Formula & Symmetry & Case & Theory & Remark & Result \\
\hline
Os4Ge3Si & R3 & Si vacancy & ML-DFT-HSE06 & further charges may be stable & E$_c$ − ε(+/0) 0.76 eV \\
PdAuLa & I4/mmm & - & ML-DFT-r2SCAN & - & N(E$_F$) including spin-orbit coupling 0.407 per eV per atom \\
Cu$_4$YGe & P$\bar{4}$2m & - & ML-DFT-r2SCAN & - & reflectance at 633 nm 63.9 % \\
Cu$_9$Sc$_3$La$_2$ & C222 & - & ML-DFT-r2SCAN & - & unscreened intraband plasma energy 3.28 eV \\
TiAg$_2$TeO$_6$ & Fm$\bar{3}$m & - & ML-r²SCAN shifted to the HSE06 gap & - & predicted optical absorption onset relative to E$_g$ 0.666 eV \\
PdZr$_4$Ta & P4/mmm & - & ML-DFT-r2SCAN & - & spectral width of the hyperbolic regime 0.000 eV \\
Ge$_{12}$H$_{10}$PtN$_{12}$ & P$\bar{1}$ & - & ML-r²SCAN+rVV10 & - & cohesive energy E$_c$ 4.10 eV atom⁻¹ \\
GaVTiC & P$\bar{6}$m2 & - & ML-DFT-r2SCAN & - & ε$_2$^inter(3 eV) 15.0 \\